Surrogate-model predictions

Calculations on cubic TiW(111) [bcc (111)]/tetragonal MgH2(101) with estimated r2SCAN+rVV10 (remark: this method failed a lab check: work of separation) yield a work of separation of 2.21 J/m².
Calculations on orthorhombic InI(001)/orthorhombic OsSb2(110) with estimated r2SCAN+rVV10 yield a work of separation of 0.81 J/m².
Calculations on orthorhombic Ba2ZnSb2(010)/cubic Cs2SnCl6(100) with estimated r2SCAN+rVV10 yield a work of separation of 0.26 J/m².
Calculations on P63/mmc Os(0001) on Pnma TiSi(210) with estimated r2SCAN+rVV10 yield a work of separation of 4.59 J/m².
Calculations on tetragonal CoSn2(100)/cubic Co2FeAl(110) with estimated r2SCAN+rVV10 yield a work of separation of 2.3 J/m².
With estimated r2SCAN+rVV10, we obtain for Fm-3m Th(100) on Pm-3n Nb3Ge(100) a work of separation of 3.2 J/m².
With estimated r2SCAN+rVV10, we obtain for hexagonal Hf(10-11)/tetragonal OsAl2(110) (remark: this method failed a lab check: work of separation) a work of separation of 4.11 J/m².
Calculations on Pa-3 RuS2(100) on Cmc21 Cs2Se3(010) with estimated r2SCAN+rVV10 yield a work of separation of 0.56 J/m².